Formula  Space group  Case  Functional  Remark  Result
non-crystalline WMgSi (atomic ratio W:Mg:Si = 70:8:22)  -  -  ML-DFT-r2SCAN  a learned potential made the glass  energy of formation from the elements 0.24 eV per atom
amorphous Sn50Zr42W8 oxide  -  -  ML-r2SCAN with HSE06's shift  a learned potential made the glass; this method failed a lab check  estimated optical gap E_opt from Tauc extrapolation 3.83 eV
film of OsIr on amorphous Al2O3  -  -  ML-DFT-r2SCAN  a learned potential made the glass; this method failed a lab check  effective work function 4.79 eV
monolayer MoSi2N4 on HfN(100)  -  -  ML-r2SCAN+rVV10 with HSE06 band edges  this method failed a lab check  electron barrier height -0.15 eV
Nb(110) in contact with quartz-type GeO2(0001)  -  -  ML-r2SCAN+rVV10  this method failed a lab check  reversible work per unit area to separate the interface into two free surfaces 3.14 J m⁻²
InSe2 (indium selenide)  Pa-3  -  ML-DFT-HSE06  -  high-frequency dielectric constant ε∞ 9.1
CaMg3Zn2C6O18  P-1  -  ML-DFT-r2SCAN  without LO-TO splitting  ω_max(Γ) 1552 cm⁻¹
Ta3Pd3BiSb2 (tantalum palladium bismuth antimonide)  P32  -  ML-DFT-PBEsol  -  ΔEf -0.19 eV per atom
C(0001) [P63/mmc] deposited on Se(10-10) [P3121], fit 2  -  -  ML-r2SCAN+rVV10 with HSE06 band edges  this method failed a lab check  electron barrier height 0.74 eV
W5Si3(110) [I4/mcm] deposited on NaInSe2(11-20) [R-3m]  -  -  ML-r2SCAN+rVV10 with HSE06 band edges  this method failed a lab check  electron barrier height 0.00 eV
Fr2Ni3S4  Fmmm  -  ML-r2SCAN+rVV10  -  effective mass of a hole (m*h) 3.08 mₑ
GaSiTe glass (atomic ratio Ga:Si:Te = 68:16:16)  -  -  ML-r2SCAN+rVV10  a learned potential made the glass  dens. 5.18 g/cm³
Li3Sc2CuAgGeS6  I-42m  (101) surface, from the bulk band edges  ML-DFT-HSE06  -  E_vac − E_VBM 4.96 eV
ZrAgPO  R-3m  -  ML-DFT-r2SCAN  -  shear elastic modulus 53 GPa
Hg0.6875Cd0.3125S0.8125Se0.1875/In0.0625Al0.625Ga0.3125As0.1875Sb0.8125 on ZnTe(001)  -  -  ML-HSE06 with spin–orbit coupling  this method failed a lab check  valence band offset of Hg0.6875Cd0.3125S0.8125Se0.1875 with respect to In0.0625Al0.625Ga0.3125As0.1875Sb0.8125 -0.83 eV
LaSc2SiGe6  I41/amd  -  ML-r2SCAN+rVV10  -  ΔEf -0.53 eV per atom